A fitted model's guesses for known or invented materials

| Formula | Space group | Functional | Result |
|---|---|---|---|
| tetragonal Y4IZn3 | #123 | ML-r2SCAN meta-GGA | bare plasma frequency ωpl 2.92 eV |
| cubic ScMgPtAu | #216 | ML-r2SCAN meta-GGA | bulk modulus 124 GPa |